Estimates from a network trained on simulations for known or invented materials (not simulated directly)

crystal	space group	system	functional	remark	result
strontium lead zirconium oxide Sr$_{2}$PbZr$_{3}$O$_{9}$	Pnma	-	ML-r²SCAN	-	electron band mass 0.8 m0
CuAsS	P2$_{1}$3	(201) facet	ML-r²SCAN	-	*HCOO adsorption energy ΔE from r2SCAN -1.0 eV
TiCr$_{2}$/AlGaN$_{2}$(10-10) contact	-	-	ML-r²SCAN	-	γ$_{int}$ 0.6 J/m²
C$_{6}$H$_{8}$Br$_{2}$Cl$_{4}$N$_{4}$S	C2/c	-	ML-r2SCAN+rVV10	-	electron band mass 5 m0
P4/ncc Sr$_{3}$SiO$_{5}$(101)/P4$_{1}$2$_{1}$2 MgAs$_{4}$(100) junction	-	-	ML-r2SCAN+rVV10 with HSE06 band edges	-	valence band lineup (Sr$_{3}$SiO$_{5}$ measured from MgAs$_{4}$) -2.2 eV
copper mercury aluminum selenide CuHg$_{2}$AlSe$_{4}$	I-4	Cu and Hg on each other's sites, charge: 0	ML-r2SCAN+rVV10	-	energy cost of swapping two nearby atoms 0.2 eV
strontium chromium oxide Sr$_{3}$CrO$_{6}$	R-3	-	ML-GGA-PBEsol	-	clamped-ion dielectric permittivity ε(∞) 6.6
intermetallic Ba$_{8}$RhAl$_{2}$	C2/m	-	ML-r²SCAN	-	bulk modulus B 14 GPa
TeAsPt$_{5}$Rh$_{2}$	R3m	-	ML-r2SCAN+rVV10	-	intraband plasma frequency 4.1 eV
1L WSSe (S side down) in contact with Al(110)	-	-	ML-r2SCAN+rVV10	-	W$_{ad}$ (unrelaxed) 0.6 J/m²
intermetallic Sr$_{2}$Sn	Pnma	V$_\text{Sr}$ defect	ML-r2SCAN with HSE06 band edges	further charges may be stable	acceptor level (−1/0) above E$_{v}$ 0.0 eV
zirconium technetium germanide ZrTc$_{4}$Ge$_{2}$	C2/m	Zr and Tc on each other's sites, charge: 0	ML-r²SCAN	-	energy cost of swapping two nearby atoms 1.5 eV
calcium carbide Ca$_{2}$C	R-3m	(10-17) facet	ML-r2SCAN+rVV10	-	work function 2.7 eV
Fm-3m SrSe(100)/Cmcm Gd$_{3}$NbO$_{7}$(111) junction	-	-	ML-r2SCAN+rVV10 with HSE06 band edges	4f levels left out	valence band lineup (SrSe measured from Gd$_{3}$NbO$_{7}$) 1.7 eV
IrSi3P3	P21	O on P's site	ML-r2SCAN+rVV10 with HSE06 band edges	further charges may be stable	acceptor level (−1/0) above E$_{v}$ 1.5 eV
Sc	P6$_{3}$/mmc	dilute In solute	ML-r²SCAN	-	enthalpy of solution from the pure element -1.3 eV
amorphous B$_{15}$Co$_{59}$Si$_{10}$Y$_{16}$	-	-	ML-r²SCAN	a learned potential made the glass; the modulus is about 15% above a fully relaxed glass's	Young's modulus 125 GPa
amorphous Ga55Ti45 oxide	-	-	ML-r2SCAN+rVV10	a learned potential made the glass	formation energy E$_{f}$ -2.6 eV/atom
Sc4Hf4SiC6	P2/m	-	ML-GGA-PBEsol	-	modulus of elasticity in shear 93 GPa
Sr2CdO3	Pnma	-	ML-r²SCAN	-	clamped-ion dielectric permittivity ε(∞) 4.0
amorphous Sr$_{0.57}$Si$_{0.43}$O$_{x}$N$_{y}$ (N/(N+O) = 0.3)	-	-	ML-r²SCAN	a learned potential made the glass	energy of formation -2.5 eV/atom
ordered GaSe$_{0.5}$S$_{0.5}$	Pmn2$_{1}$	(010) facet	ML-r2SCAN+rVV10	-	VBM depth below vacuum 6.0 eV
Hf5Sn3 on InAlP2(001)	-	-	ML-r²SCAN	-	γ$_{int}$ -0.2 J/m²
aluminum iridium oxide Al$_{2}$IrO$_{5}$	P-1	-	ML-r²SCAN	-	clamped-ion dielectric permittivity ε(∞) 7.0